Crystal & Theory & Remark & Separation work [J m⁻²] \\
\hline
P-3m1 Zr5Te6(11-20) on F-43m BeSe(110) & ML-r2SCAN+rVV10 & this method failed a lab check & 0.60 \\
tetragonal TeO$_2$(110) grown on tetragonal InGaAs$_2$(100) [zincblende (110)], coincidence cell 4 & ML-r2SCAN+rVV10 & this method failed a lab check & 0.60 \\
Fm-3m PbSe(110) on Fm-3m Rh(110), fit 2 & ML-r2SCAN+rVV10 & this method failed a lab check & 2.63 \\
half-Heusler LiZnP(110) grown on α-GaGeTe(0001) & ML-r2SCAN+rVV10 & this method failed a lab check & 0.30 \\
P-3m1 Sc2C(0001) on Fm-3m Pd(100) & ML-r2SCAN+rVV10 & this method failed a lab check & 4.78 \\
β-TeO$_3$(01$\bar{1}$2) grown on rhombohedral InBO$_3$(10$\bar{1}$1) & ML-r2SCAN+rVV10 & this method failed a lab check & 1.60 \\
trigonal Si$_3$N$_4$(10$\bar{1}$0) grown on tetragonal Hf$_3$Te$_2$(001) & ML-r2SCAN+rVV10 & this method failed a lab check & 0.66 \\
Cmcm Zr3AlN(001) on Pnma Ca2Ge(011) & ML-r2SCAN+rVV10 & this method failed a lab check & 1.64 \\
P21/c MoO2(10-1) on P-3m1 NiTe2(0001) & ML-r2SCAN+rVV10 & this method failed a lab check & 0.39 \\
tetragonal AlInAs$_2$(100) [zincblende (110)] grown on tetragonal BaS$_3$(100), coincidence cell 2 & ML-r2SCAN+rVV10 & this method failed a lab check & 0.94 \\
tetragonal Sn(100) grown on orthorhombic Cu$_2$CdGeS$_4$(010) & ML-r2SCAN+rVV10 & this method failed a lab check & 0.49 \\
body-centered tetragonal In(101) grown on hexagonal La(0001) & ML-r2SCAN+rVV10 & this method failed a lab check & 1.99 \\